Approximate values from a learned model for known or invented materials

At the ML-r²SCAN+U level, CrGe(PO4)2 (space group P21/m) shows a distance to the next conduction band of its spin of 0.59 eV.

According to ML-r²SCAN, CuSe₃O₉ (space group Cc, No. 9) has a distance to the next conduction band of its spin of 0.01 eV.

At the ML-r²SCAN+rVV10 level, RuTl₂Br₅Cl (space group I4mm, No. 107) shows a distance to the next conduction band of its spin of 0.01 eV.

According to ML-r²SCAN+U, SrNiSe₂O₈ (space group R3̄, No. 148) has a distance to the next conduction band of its spin of 0.62 eV.

At the ML-r²SCAN level, Mo₂LaO₇F (space group P2/c, No. 13) shows a distance to the next conduction band of its spin of 0.02 eV.

According to ML-r²SCAN, V₃SbP₆O₂₄ (space group P1, No. 1) has a distance to the next conduction band of its spin of 0.02 eV.

At the ML-r²SCAN+U level, Ni₂SrCs₃F₉ (space group P1̄, No. 2) shows a distance to the next conduction band of its spin of 0.02 eV.

At the ML-r²SCAN+rVV10 level, CrBi₂Cs₂S₆ (space group P1, No. 1) shows a distance to the next conduction band of its spin of 0.35 eV.

At the ML-r²SCAN+U level, MoCsF₆ (space group Immm, No. 71) shows a distance to the next conduction band of its spin of 0.02 eV.

At the ML-r²SCAN level, YCe₃Na₄Se₈ (space group R3̄m, No. 166) shows a distance to the next conduction band of its spin of 0.01 eV.

According to ML-r²SCAN, CuYCaS₃ (space group Cmcm, No. 63) has a distance to the next conduction band of its spin of 0.28 eV.

According to ML-r²SCAN+U, V₂AlLiO₄ (space group P2/m, No. 10) has a distance to the next conduction band of its spin of 0.52 eV.